crystal, space group, theory, result
ordered LaOBr₀.₅Cl₁.₅, "P3m1, no. 156", ML-r²SCAN+rVV10, energy offset between the first and second valence bands 0.007 eV
Ba₂Cu₃SiGe₄, "R3̄, no. 148", ML-r²SCAN, elastic constant C11 114 GPa
Li3PrU2O6, C2/m, ML-r²SCAN, separation between the lowest conduction band and the next one of the same spin 0.32 eV
HfTa₃V₈, "P3m1, no. 156", ML-r²SCAN, vm 1.96 km/s